ML-r²SCAN on a learned potential's paths predicts that S vacancy diffusion in tantalum sulfide Ta2S5 in C2/c (ion charge: -2, path: the easiest) has a migration energy ΔE_m of 1.07 eV.

ML-HSE06 on a learned potential's paths predicts that Sn hopping between interstitial positions in tin selenide SnSe in Pnma (ion charge: 2, path: the easiest) has a migration energy ΔE_m of 0.23 eV.

ML-r²SCAN on a learned potential's paths gives Tm migration by the vacancy mechanism in TmVO4 in Cmcm (charge: 3, path: the easiest) a migration energy ΔE_m of 2.05 eV.

ML-r²SCAN+U on a learned potential's paths gives Lu migration by the vacancy mechanism in LuMoO4 in C2/c (charge: 3, path: the easiest) a migration energy ΔE_m of 3.27 eV.

ML-r²SCAN+rVV10 on a learned potential's paths gives Ga vacancy diffusion in cesium gallium selenide Cs3GaSe3 in C2/m (ion charge: 2, path: the easiest) a migration energy ΔE_m of 0.99 eV.

ML-r²SCAN on a learned potential's paths predicts that Co vacancy diffusion in cobalt telluride Co2Te in P321 (path: the easiest) has a migration energy ΔE_m of 1.27 eV.

ML-r²SCAN on a learned potential's paths predicts that Zn migration by the interstitial mechanism in HfTiZn2In in Amm2 (path: the easiest) has a migration energy ΔE_m of 0.17 eV.

ML-HSE06 on a learned potential's paths gives Sr migration by the vacancy mechanism in SrSe in Fm-3m (charge: 2, path: the easiest) a migration energy ΔE_m of 1.80 eV.

ML-r²SCAN on a learned potential's paths gives O migration by the interstitial mechanism in ErPO4 in I41/amd (charge: -2, path: the easiest) a migration energy ΔE_m of 0.44 eV.

ML-r²SCAN on a learned potential's paths gives vanadium vacancy diffusion in copper vanadium oxide Cu2V2O7 in C2 (ion charge: 3, path: the easiest) a migration energy ΔE_m of 1.75 eV.

ML-r²SCAN+rVV10 on a learned potential's paths predicts that S vacancy diffusion in lithium europium gadolinium sulfide LiEuGdS3 in C2/m (path: the easiest) has a migration energy ΔE_m of 1.51 eV.

ML-r²SCAN on a learned potential's paths gives Bi migration by the vacancy mechanism in Dy2Mn12Bi7 in P-6 (path: the easiest) a migration energy ΔE_m of 0.78 eV.

ML-r²SCAN on a learned potential's paths predicts that Si vacancy diffusion in ruthenium silicide Ru5Si8 in C2/m (ion charge: -2, path: the easiest) has a migration energy ΔE_m of 0.67 eV.

ML-HSE06 on a learned potential's paths predicts that Sr vacancy diffusion in Sr3CoTa3N3 in P63/m (ion charge: 2, path: the easiest) has a migration energy ΔE_m of 0.92 eV.

ML-r²SCAN+rVV10 on a learned potential's paths gives Se migration by the vacancy mechanism in InCu2Se4 in P2/m (path: the easiest) a migration energy ΔE_m of 0.82 eV.

ML-r²SCAN on a learned potential's paths predicts that O migration by the vacancy mechanism in Nd3Nb2GaO11 in Pbcn (charge: -2, path: the easiest) has a migration energy ΔE_m of 0.64 eV.